Estimates for ideal, clean interfaces

Crystal  Method  Work of separation [J/m^2]
α-Ti3AlC2(0001) grown on B2 PrMg(100)  surrogate r²SCAN+rVV10  2.4